Surrogate-model predictions

GaAs(100) on an AlInAs<sub>2</sub>(112) [zincblende (110)] substrate was studied in ML-predicted r2SCAN+rVV10, where its work of separation equals 1.04 J/m².

Within ML-predicted r2SCAN+rVV10, P-4m2 AlGaAs2(001) [zincblende (100)] on Pnma SrHfO3(010) is found to have a work of separation of 1.41 J/m².

R-3c GaF3(01-12) on 4H SiC(0001)A was studied in ML-predicted r2SCAN+rVV10, where its work of separation equals 2.42 J/m².

Within ML-predicted r2SCAN+rVV10, CoSn<sub>2</sub>(100) on a LaZn(111) substrate is found to have a work of separation of 2.42 J/m².

P42/mnm NiF2(100) on P213 FeSi(110) was studied in ML-predicted r2SCAN+rVV10, where its work of separation equals 0.84 J/m².

Im-3m Ta(111) on Pmmn Cu3Ge(100) was studied in ML-predicted r2SCAN+rVV10, where its work of separation equals 3.74 J/m².

Within ML-predicted r2SCAN+rVV10, Mo<sub>3</sub>Ga(110) on an AlN(11-20) substrate (remark: this method failed a lab check: work of separation) is found to have a work of separation of 2.87 J/m².

Ba<sub>2</sub>CaWO<sub>6</sub>(001) on a ZnSe(100) substrate was studied in ML-predicted r2SCAN+rVV10, where its work of separation equals 1.32 J/m².